# Approximate values from a learned model for possibly hypothetical materials (not calculations)

| Compound | Symmetry | Case | Functional | Remark | Result |
|---|---|---|---|---|---|
| BaSiN2 | Cmce | carbon incorporated on the nitrogen sublattice, in the growth that favours it most | ML-r2SCAN with HSE06 band edges | further charges may be stable | formation energy with Fermi level in mid gap 1.13 eV |
| MgPSe3 (0001)/Nb2O5 (100) stack | - | - | ML-r2SCAN+rVV10 | this method failed a lab check | work of separation 0.29 J/m² |